Estimates, from a fitted model

# ML-estimated electrical resistivity [μΩ cm]; ML-estimated Young's modulus [gigapascals]
LaNiAs0.94V0.06O: 1952 100
Ni5Te4: 66 90
Sn2Ni: 15.0 100
EuNb3Ge3B6: 82 300
YNiAsO: 668 120
BaNi2As1.89Sb0.11: 64 75
Co0.4Ir0.6: 11.5 390
Zn3Ga2: 14.2 100
tetragonal EuFeNiSb2 (I4/mmm, no. 139): 157 73
Sc3Ge: 151 120
KCa: 14.3 7.2
Ca3Ni4Zn13: 17.5 110
Co0.2Fe0.8Si: 156 280
CsCo2As2: 100 77
cubic Ta0.5Mo0.5 (Im-3m, no. 229): 6.8 230
CeAl0.9Si1.1: 78 130